{"compound": "AgMg2AlSe4", "space_group": "I-42m", "system": "(101) surface, from the bulk band edges", "method": "ML-r²SCAN+rVV10", "ionization energy [eV]": 6.07}
{"compound": "orthorhombic TlCdHfF7(010) slab", "space_group": "Cmcm", "system": "from the bulk band edges", "method": "ML-HSE06", "ionization energy [eV]": 8.09}
{"compound": "cubic Ba2FeNbO6(111) slab", "space_group": "Fm-3m", "system": "from the bulk band edges", "method": "ML-r²SCAN+U", "ionization energy [eV]": 4.39}
{"compound": "GdScO3", "space_group": "P63/mmc", "system": "(10-10) surface, from the bulk band edges", "method": "ML-r²SCAN", "ionization energy [eV]": 5.58}
{"compound": "orthorhombic Fe2O2(SeO4)", "space_group": "Ccce", "system": "(011) face, from the bulk band edges", "method": "ML-HSE06", "ionization energy [eV]": 8.79}
{"compound": "monoclinic SbVO4(001) slab", "space_group": "P21/m", "system": "from the bulk band edges", "method": "ML-HSE06", "ionization energy [eV]": 7.30}
{"compound": "triclinic Cu23CrO24(101) slab", "space_group": "P-1", "system": "from the bulk band edges", "method": "ML-HSE06", "ionization energy [eV]": 6.12}
{"compound": "La2S3", "space_group": "R-3m", "system": "(10-14) surface, from the bulk band edges", "method": "ML-HSE06", "ionization energy [eV]": 5.81}